Properties predicted by machine learning (not first-principles results)

Compound, Symmetry, Functional, Colour parameter L*
monoclinic YNi3Cu9, No. 12, ML-r2SCAN meta-GGA, 82
hexagonal Ca3Pt2Ga3Ge, No. 189, ML-r2SCAN meta-GGA, 79
rhombohedral Pb4Te3B, No. 166, ML-r²SCAN+rVV10, 82
tetragonal Pd5Ga2Sn, No. 140, ML-r2SCAN meta-GGA, 78
tetragonal WNi4P2, No. 136, ML-r2SCAN meta-GGA, 75
cubic AcAg4Tl, No. 216, ML-r2SCAN meta-GGA, 87
cubic ScZrCo2, No. 225, ML-r2SCAN meta-GGA, 75
tetragonal Sc5Rh4Al, No. 123, ML-r2SCAN meta-GGA, 74
Sc5HfIr6, Immm, ML-r2SCAN meta-GGA, 75
orthorhombic Ba2Pt3Au4, No. 69, ML-r2SCAN meta-GGA, 78
orthorhombic YPtW, No. 62, ML-r2SCAN meta-GGA, 77
Ti6Cu8Ni7Rh8, R-3m, ML-r2SCAN meta-GGA, 82
tetragonal RaSn4Hg3Bi8, No. 139, ML-r²SCAN+rVV10, 87
orthorhombic YHf2Ga6, No. 33, ML-r2SCAN meta-GGA, 78
tetragonal TiNi9Zn2, No. 123, ML-r2SCAN meta-GGA, 85
orthorhombic La2PtRh2, No. 38, ML-r2SCAN meta-GGA, 78
orthorhombic Nb2PtBr2, No. 71, ML-r2SCAN meta-GGA, 69
tetragonal SrMgPt2Al, No. 119, ML-r2SCAN meta-GGA, 79
orthorhombic HfZr2Rh2CuPt3, No. 38, ML-r2SCAN meta-GGA, 77
SiMo2, Fm-3m, ML-r2SCAN meta-GGA, 80
orthorhombic Sc5Al2Si2, No. 64, ML-r2SCAN meta-GGA, 75
tetragonal HfVCu4Al2, No. 123, ML-r2SCAN meta-GGA, 73
orthorhombic Sr2Ca2RhC3, No. 62, ML-r2SCAN meta-GGA, 63
Sr3Mg18Fe2Au6, P-62m, ML-r2SCAN meta-GGA, 86
monoclinic La2Y2SnTeS2, No. 10, ML-r²SCAN+rVV10, 63
cubic VAlNiGa, No. 216, ML-r2SCAN meta-GGA, 74
hexagonal Ti5GaO3, No. 193, ML-r2SCAN meta-GGA, 80
trigonal Y2PtAl6, No. 164, ML-r2SCAN meta-GGA, 80
tetragonal PdNbAu, No. 107, ML-r2SCAN meta-GGA, 77
rhombohedral Sc4Pd2Ag, No. 166, ML-r2SCAN meta-GGA, 70
HfZr3Zn6As6, Pmmm, ML-r2SCAN meta-GGA, 74
hexagonal ScPtSb, No. 189, ML-r2SCAN meta-GGA, 75